# Properties predicted by machine learning for known or invented materials

When Ti3NiIr2Ga2Al (space group Amm2) is calculated with ML-r²SCAN, the atomization energy per atom is 5.50 eV/atom.
When Zr6AuSn (space group P4/mbm) is calculated with ML-r²SCAN, the atomization energy per atom is 5.47 eV/atom.
We ran ML-r²SCAN on CoPd6Pt (space group P4/mmm) and found that its atomization energy per atom is 4.40 eV/atom.
When NaYGe28Te6Se24 (space group P1) is calculated with ML-r²SCAN, the atomization energy per atom is 3.34 eV/atom.
When Sn2PTe2 (space group R-3m) is calculated with ML-r2SCAN+rVV10, the atomization energy per atom is 3.21 eV/atom.
When LaPaZrS6 (space group P-31c) is calculated with ML-r2SCAN+rVV10, the atomization energy per atom is 5.95 eV/atom.
We ran ML-r²SCAN on RbBeN (space group I4_1/acd) and found that its atomization energy per atom is 3.72 eV/atom.
We ran ML-r²SCAN on Ca2Ni4SnAs3 (space group P-4m2) and found that its atomization energy per atom is 4.09 eV/atom.
We ran ML-r²SCAN on SrCa3Sb (space group P6_3/mmc) and found that its atomization energy per atom is 2.65 eV/atom.
We ran ML-r²SCAN on Y2Am7ThN10 (space group P-1) and found that its atomization energy per atom is 5.40 eV/atom.
We ran ML-r²SCAN on La5Co4TcB4N6 (space group I4mm) and found that its atomization energy per atom is 5.97 eV/atom.
We ran ML-r²SCAN on CaY3Al4 (space group I4/mmm) and found that its atomization energy per atom is 3.99 eV/atom.